Machine-learning estimates, not calculations

Calculations on R-3m PdCoO2(01-12) on Cmcm DyCl3(001) with ML-predicted r2SCAN+rVV10 (remark: this method failed a lab check: work of separation) yield a work per unit area to separate the interface into two free surfaces of 0.57 J/m2. With ML-predicted r2SCAN+rVV10, we obtain for Pnma LaYO3(001) on P42/nmc ZrO2(100) a work per unit area to separate the interface into two free surfaces of 1.82 J/m2. With ML-predicted r2SCAN+rVV10, we obtain for cobalt monoboride (001) deposited on tantalum(V) nitride (001) (remark: this method failed a lab check: work of separation) a work per unit area to separate the interface into two free surfaces of 2.74 J/m2. Calculations on iron monostannide (0001) deposited on MgAg(110) with ML-predicted r2SCAN+rVV10 yield a work per unit area to separate the interface into two free surfaces of 2.36 J/m2. Calculations on Pnnm PtGe2(010) on Fm-3m BaSe(100) with ML-predicted r2SCAN+rVV10 (remark: this method failed a lab check: work of separation) yield a work per unit area to separate the interface into two free surfaces of 0.59 J/m2. Calculations on RbErO2(0001) deposited on tin diselenide (0001) with ML-predicted r2SCAN+rVV10 yield a work per unit area to separate the interface into two free surfaces of 0.44 J/m2. Calculations on P6/mmm BaAg5(10-10) on Pnma GeSe(100) with ML-predicted r2SCAN+rVV10 (remark: this method failed a lab check: work of separation) yield a work per unit area to separate the interface into two free surfaces of 1 J/m2. With ML-predicted r2SCAN+rVV10, we obtain for molybdenum(110) deposited on barium molybdate (112) (remark: this method failed a lab check: work of separation) a work per unit area to separate the interface into two free surfaces of 1.27 J/m2. Calculations on P63/mmc Mg(0001) on Fm-3m PtIn2(110) with ML-predicted r2SCAN+rVV10 yield a work per unit area to separate the interface into two free surfaces of 1.75 J/m2. With ML-predicted r2SCAN+rVV10, we obtain for titanium disilicide (021) [Cmcm] deposited on magnesium bromide (0001) (remark: this method failed a lab check: work of separation) a work per unit area to separate the interface into two free surfaces of 0.22 J/m2. With ML-predicted r2SCAN+rVV10, we obtain for hafnium diboride (11-20) deposited on tungsten mononitride (10-10) a work per unit area to separate the interface into two free surfaces of 2.54 J/m2. Calculations on strontium pyrotantalate (010) deposited on nickel oxide (100) with ML-predicted r2SCAN+rVV10 yield a work per unit area to separate the interface into two free surfaces of 1.17 J/m2.